Estimated by a model fitted to DFT

ML-HSE06 run on Hf0.5Zr0.5O2 in hafnia's polar orthorhombic form, with Hf and Zr in alternate (001) planes, Fe_Zr-La_Zr complex finished: pair binding energy (Fe_Zr(+1) + La_Zr(0) → Fe_Zr–La_Zr(+1)) = 0.51 eV
ML-HSE06 run on rock-salt MgO, H_i-K_i pair finished: charge-neutral pair binding energy = 3.15 eV
ML-predicted HSE06 run on α-Al2O3, Ba replacing an Al atom next to Hf on the Al site finished: binding energy with the Fermi level at mid-gap = 0.9 eV
ML-predicted HSE06 run on rhombohedral perovskite LaAlO3, Li interstitial and Ba substituting for Al on neighbouring sites finished: binding energy of the +1 complex = 0.34 eV
estimated HSE06 run on sphalerite (ZnS), one Y atom in place of a host Zn atom with the Cl interstitial as its nearest neighbour finished: stabilization energy of the pair in Y_Zn(+1) + Cl_i(+1) → Y_Zn–Cl_i(+2) = -0.03 eV
ML-HSE06 run on diamond, nearest-neighbor pair of a Si_C substitution and a N_C substitution finished: binding energy (attraction positive) for N_C(0) + Si_C(0) → N_C–Si_C(0) = 1 eV
estimated HSE06 run on tetragonal SrTiO3, Hf replacing a Sr atom paired with Re at a Sr site finished: neutral-state association energy = 0.32 eV
ML-HSE06 run on bixbyite In2O3, interstitial Cl atom immediately neighbouring the Zr_In substitutional defect finished: Fermi-level-dependent binding energy at the host's own trapped hole's level = -0.17 eV
ML-predicted HSE06 run on wurtzite AlN, complex of As on the N site and a missing Al atom finished: binding energy (attraction positive) for As_N(+1) + v_Al(+1) → As_N–v_Al(+2) = 5.84 eV
ML-HSE06 run on wurtzite GaN, 1NN complex of the Ge-on-Ga substitution with K on the Ga sublattice finished: binding energy, neutral complex from neutral partners = 2.88 eV
estimated HSE06 run on 4H-SiC, nearest-neighbor pair of a Fe_i interstitial and a N_C substitution finished: energy released by the reaction N_C(+1) + Fe_i(0) → N_C–Fe_i(+1) = 0.2 eV
ML-HSE06 run on alpha-quartz SiO2 (P3221), substitutional Be on the Si sublattice next to a Ga_Si substitution finished: binding energy (Fermi level at the conduction band's bottom) = -2.01 eV
surrogate HSE06 run on zircon, ZrSiO4, As substituting for Si in the first coordination shell of C on the Si sublattice finished: charge-neutral pair binding energy = 0.32 eV
ML-estimated HSE06 run on hexagonal BN, Mg on B's site next to Sr on B's site finished: complex binding energy, Mg_B(0) + Sr_B(+1) → Mg_B–Sr_B(+1) = 2.22 eV
estimated HSE06 run on beta-Ga2O3, nearest-neighbour pair of a single F interstitial and one Zr atom in place of a host Ga atom finished: binding energy (positive if they attract) (Zr_Ga(+1) + F_i(0) → Zr_Ga–F_i(+1)) = 0.45 eV
estimated HSE06 run on crystalline InGaZnO4, with Ga and Zn ordered in rows, substitutional Mn on the Zn sublattice next to interstitial O finished: energy lowering upon pairing, Mn_Zn(+1) + O_i(+1) → Mn_Zn–O_i(+2) = 0.18 eV
ML-HSE06 run on bixbyite Y2O3, interstitial Fe atom as a nearest neighbour of Zn occupying one Y site finished: binding energy (positive if they attract) (Zn_Y(-1) + Fe_i(+1) → Zn_Y–Fe_i(0)) = 1.03 eV
ML-HSE06 run on quartz-type GeO2, interstitial Na atom next to the P_Ge substitutional defect finished: binding energy (positive if they attract) (between neutral defects) = 2.57 eV
ML-estimated HSE06 run on baddeleyite-type HfO2, C_Hf-Si_Hf pair finished: complex binding energy, C_Hf(0) + Si_Hf(0) → C_Hf–Si_Hf(0) = 1.17 eV
ML-HSE06 run on silicon, Zn-on-Si substitution as a nearest neighbour of one Ag atom in place of a host Si atom finished: binding energy (positive if they attract) (Ag_Si(0) + Zn_Si(0) → Ag_Si–Zn_Si(0)) = 1.8 eV
ML-estimated HSE06 run on wurtzite ZnO (P63mc), nearest-neighbour pair of P at a site normally held by O and substitutional Zr on the Zn site finished: stabilization energy of the pair in P_O(0) + Zr_Zn(+2) → P_O–Zr_Zn(+2) = 0.21 eV
surrogate HSE06 run on anatase (TiO2), Nb on Ti's site next to interstitial Mn finished: binding energy, neutral complex from neutral partners = 0.03 eV
estimated HSE06 run on fluorite CaF2, Ga_Ca-Mg_Ca complex finished: binding energy (positive if they attract) (Ga_Ca(+1) + Mg_Ca(0) → Ga_Ca–Mg_Ca(+1)) = 0.23 eV
surrogate HSE06 run on ZnTe (F-43m), beryllium substituting for zinc next to a nickel atom at an interstitial site finished: complex binding energy for total charge +1 = 0.15 eV
estimated HSE06 run on litharge-type SnO, Hf on Sn's site next to Si on O's site finished: binding energy with pair and constituents neutral = 0.11 eV
surrogate HSE06 run on zinc-blende CdTe (F-43m), Ga replacing a Cd atom next to a Cu atom at an interstitial site finished: binding energy (Fermi level at the conduction band's bottom) = -0.19 eV
ML-HSE06 run on fluorite CeO2, vanadium interstitial defect adjacent to an Y atom occupying a Ce lattice site finished: binding energy (> 0 is attractive) for (Y_Ce-vanadium_i)^+ from Y_Ce^- + vanadium_i^2+ = 0.81 eV
ML-HSE06 run on cuprite Cu2O, S on O's site next to interstitial F finished: binding energy (positive if they attract) (Fermi level at the conduction band's bottom) = 0.16 eV
surrogate HSE06 run on 2H-WSe2 (P63/mmc), nearest-neighbor pair of a vacancy on the Se site and a Zr atom occupying a W site finished: charge-conserving binding energy for Zr_W(-2) + v_Se(0) → Zr_W–v_Se(-2) = 0.33 eV
surrogate HSE06 run on monoclinic ZrO2 (P21/c), P on O's site next to a vacancy of Zr finished: charge-conserving binding energy for P_O(+5) + v_Zr(0) → P_O–v_Zr(+5) = 6.94 eV
ML-HSE06 run on In0.5Ga0.5As, with In and Ga in alternate (001) planes (the real alloy is mostly random), La_Ga substitution paired with zinc substituting for indium finished: binding energy for E_F pinned at the conduction band's bottom = 0.14 eV
ML-estimated HSE06 run on zinc-blende GaAs, interstitial Fe next to interstitial Na finished: binding energy when E_F lies at mid-gap = 0.04 eV